Estimates, from a fitted model

ML-estimated bandgap [electron volts]
Sr2.85YbMg0.15HO4, 1.84
LiHoSe2, 2.77
Li3CeP2S8, 2.51
BaNb2V2O11, 2.09
RbEuBr6Cl3, 1.84
Mg2NiCuS4 (Fm-3m, no. 225), 0.90
WSe3, 1.02
MoH4C5S2O7, 2.80
Li2ZnMnSe4, 1.45
K3AsS3 (R3c), 2.98
CsInO2, 3.49
CsCeS3, 2.26
Cs2Tl3Cu3S8, 1.31
As2CaCs0.08K1.92O7, 5.07
Mg0.81Cd0.19Se, 3.32
In2Na2SnTe6, 1.25